Surrogate-model predictions

Task: estimate the ML-HSE06 result for a complex of Sc substituting for Hf and a Cr_i interstitial in polar orthorhombic HfO2 (remark: shallow levels aren't counted).
Answer: ε(-3/-4) measured down from the conduction band edge 0.03 eV

Q: What does surrogate HSE06 give for interstitial vanadium neighboring Bi substituting for C in 4H-SiC in P6_3mc, no. 186 (remark: shallow levels aren't counted)?
A: The trap level E_t − E_v (3+/2+) is 0.88 eV.